Output of a DFT surrogate for real and hypothetical materials (not simulated directly):

Calculations on a fluorine antisite on the oxygen site (F_O) in AgTeO3F (R-3) (growth conditions giving the lowest defect formation energy) with ML-r²SCAN with HSE06 band edges (remark: further charges may be stable) yield a defect formation enthalpy with the Fermi energy at midgap of 0.51 eV. With an ML model of the study of a defect (r²SCAN+rVV10, against HSE06's band edges), we obtain for Cr on Sn's site in Sn3O4 (P21/c) (remark: further charges may be stable) a ΔE_f of the defect at midgap under optimal growth conditions for its formation of 1.02 eV. With an ML model of the study of a defect (r²SCAN, against HSE06's band edges, with one trapped carrier's self-interaction removed), we obtain for europium replacing magnesium (Eu_Mg) in MgPH (C2) (remark: further charges may be stable) a ΔE_f of the defect at midgap under optimal growth conditions for its formation of 1.37 eV. With ML-r²SCAN with HSE06 band edges, we obtain for oxygen replacing tellurium (O_Te) in OsTe2 (Pnnm) (growth conditions giving the lowest defect formation energy) (remark: further charges may be stable) a defect formation enthalpy with the Fermi energy at midgap of 3.59 eV. Calculations on a vacant zinc site (Va_Zn) in MgZn6CdS8 (Cm) (growth conditions giving the lowest defect formation energy) with ML-r²SCAN with HSE06 band edges (remark: further charges may be stable) yield a defect formation enthalpy with the Fermi energy at midgap of 1.48 eV. With an ML model of the study of a defect (r²SCAN+rVV10, against HSE06's band edges), we obtain for a potassium interstitial (K_i) in Ga2SbAsSe2 (P3m1) (remark: further charges may be stable) a ΔE_f of the defect at midgap under optimal growth conditions for its formation of 1.83 eV. With ML-r²SCAN+rVV10 with HSE06 band edges, we obtain for a germanium interstitial (Ge_i) in Ge4TeS3 (Pmn2_1) (growth conditions giving the lowest defect formation energy) (remark: further charges may be stable) a defect formation enthalpy with the Fermi energy at midgap of 1.86 eV. With ML-r²SCAN with HSE06 band edges, we obtain for a vacant boron site (Va_B) in Sr7Hf(BO3)6 (R-3) (growth conditions giving the lowest defect formation energy) (remark: further charges may be stable) a defect formation enthalpy with the Fermi energy at midgap of 2.61 eV. With ML-r²SCAN+rVV10 with HSE06 band edges, we obtain for interstitial H in HgCd3Te4 (P-4m2) (in the growth that favours it most) (remark: further charges may be stable) a defect formation enthalpy with the Fermi energy at midgap of 1.59 eV. Calculations on vanadium replacing zinc in MgZnSe2 (P-4m2) with an ML model of the study of a defect (r²SCAN+rVV10, against HSE06's band edges, with one trapped carrier's self-interaction removed) (remark: further charges may be stable) yield a ΔE_f of the defect at midgap under optimal growth conditions for its formation of 0.95 eV. With ML-r²SCAN with HSE06 band edges, we obtain for a sodium antisite on the potassium site (Na_K) in K2Na14Zr3O14 (Immm) (growth conditions giving the lowest defect formation energy) (remark: further charges may be stable) a defect formation enthalpy with the Fermi energy at midgap of -0.04 eV. Calculations on interstitial Au in Zr2ON2 (C2/m) with an ML model of the study of a defect (r²SCAN, against HSE06's band edges) (remark: further charges may be stable) yield a ΔE_f of the defect at midgap under optimal growth conditions for its formation of 4.30 eV.